crystal & space group & case & functional & remark & result \\
\hline
MgGe$_{2}$Se$_{3}$ & Immm & - & ML-r2SCAN & without LO-TO splitting & highest Γ-point phonon frequency 215 1/cm \\
CsBF4·2H2O & C2/c & - & ML-HSE06 & - & predicted E$_{g}$ 8.9 eV \\
In0.51Al0.4Zn0.09O1.455 glass & - & - & ML-r²SCAN+rVV10 & a learned potential made the glass & Young's modulus E 117 GPa \\
Ni(111) on an orthorhombic perovskite-structured LaGaO$_{3}$(010) substrate & - & - & ML-r²SCAN+rVV10 with HSE06 band edges & - & Schottky barrier height for electrons 2.9 eV \\
C$_{3}$NiAl$_{2}$O & Fd$\bar{3}$m & Al_Ni + Ni_Al antisite pair, charge: 0 & ML-r2SCAN & - & formation energy of a close antisite pair 2.5 eV \\
ErY2CuO6 & C2/m & - & ML-r2SCAN & - & hole effective mass m$_{h}$* 1.9 m0 \\
film of Cr(100) on Bi$_{2}$GeTe$_{4}$(0001) & - & - & ML-r²SCAN+rVV10 with HSE06 band edges & this method failed a lab check & Schottky barrier height for electrons -0.3 eV \\
BiSb$_{3}$Te$_{7}$S$_{2}$ & P2$_{1}$/m & - & ML-r²SCAN+rVV10 & - & average lattice thermal conductivity κ$_{L}$ at 300 K without isotope scattering (Boltzmann transport equation, r2SCAN) 0.7 W m⁻¹ K⁻¹ \\
Ba$_{2}$LuBiO$_{6}$ & R$\bar{3}$ & - & ML-r2SCAN & - & static dielectric constant 24 \\
GdScTi$_{2}$O$_{7}$ & P$\bar{1}$ & (010) face, from the bulk band edges & ML-r2SCAN & - & IP 6.9 eV \\
Sr$_{3}$P$_{4}$O$_{12}$F$_{2}$ & P$\bar{3}$ & - & ML-r²SCAN+rVV10 & - & bulk modulus B$_{0}$ 61 GPa \\
cobalt metastannate & R$\bar{3}$c & - & ML-HSE06 & - & high-frequency dielectric constant ε$_{∞}$ 4.2 \\
amorphous Si75Lu25 oxynitride with 25% N & - & - & ML-r2SCAN & a learned potential made the glass & static relative permittivity 8 \\
amorphous Si76Ni18Mg6 oxide & - & - & ML-r²SCAN+rVV10 & a learned potential made the glass & ρ 2.6 g cm⁻³ \\
amorphous TmNdO3 on GaN & - & - & ML-r²SCAN with hybrid band edges & a learned potential made the glass; this method failed a lab check; 4f levels left out & conduction band lineup (TmNdO$_{3}$ measured from GaN) 1.4 eV \\
rhombohedral Ga$_{2}$O$_{3}$(10$\bar{1}$1) on a cubic GaN(110) substrate & - & - & ML-r²SCAN+rVV10 & this method failed a lab check & work of separation 2.0 J/m² \\